These calculated values have been blurred a little, so none is exact.

As for the Co(H) alloy at 550 K, the strongest segregation energy with approximate r²SCAN comes out at -0.8 eV.
Question: For the Ag(O) alloy at 850 K, what is the strongest segregation energy in approximate r²SCAN? Answer: -0.8 eV.
Property: strongest segregation energy; system: the W(Ta) alloy at 650 K; approximate r²SCAN value: -0.2 eV.
For reference, the approximate r²SCAN strongest segregation energy for the Cu(O) alloy at 600 K is about -1.28 eV.
